Output of a DFT surrogate for real and hypothetical materials (not calculations).

[ML-r²SCAN] PrMn₂Ge₂ (space group C2/m, no. 12): modulus of rigidity (G) = 54 GPa
[ML-r²SCAN] Sr₃PbAl₂Sb₂O₁₂ (space group Pn-3m, no. 224): modulus of rigidity (G) = 115 GPa